A fitted model's guesses:

Re2Ge (space group Pmc21, orthorhombic) by ML-PBEsol => compression modulus 268 GPa
AlW2 (space group P63/mmc) by ML-r2SCAN => compression modulus 235 GPa
MgNb2Al2Ag2Ru (space group P321, trigonal) by ML-r2SCAN => compression modulus 141 GPa
Ca2Cu3AgGe4 (space group P-4m2, tetragonal) by ML-r2SCAN => compression modulus 83 GPa
LuBeScHfO6 (space group P21, monoclinic) by ML-r2SCAN => compression modulus 187 GPa
RbCaNbS4 (space group P21/m, monoclinic) by ML-r²SCAN+rVV10 => compression modulus 22.4 GPa
K3NaBaW3O12 (space group Ia-3, cubic) by ML-r2SCAN => compression modulus 33.0 GPa
Ti6MnGe (space group Amm2, orthorhombic) by ML-PBEsol => compression modulus 136 GPa
RbLa2O2 (space group I4/mmm, tetragonal) by ML-r²SCAN+rVV10 => compression modulus 18.0 GPa
O12F11N3 (space group P21, monoclinic) by ML-r²SCAN+rVV10 => compression modulus 9.6 GPa
Zn4Sb3Te (space group I-42m, tetragonal) by ML-r²SCAN+rVV10 => compression modulus 52 GPa
Zr4PdAl (space group I422, tetragonal) by ML-r2SCAN => compression modulus 115 GPa
Pd2NbCu4 (space group R-3m, rhombohedral) by ML-r2SCAN => compression modulus 175 GPa
TbAu6Pd6 (space group Immm, orthorhombic) by ML-r2SCAN => compression modulus 153 GPa
ScTiCu (space group P-62m, hexagonal) by ML-r2SCAN => compression modulus 98 GPa
Y3PdMg3Si2 (space group P-62m, hexagonal) by ML-r2SCAN => compression modulus 77 GPa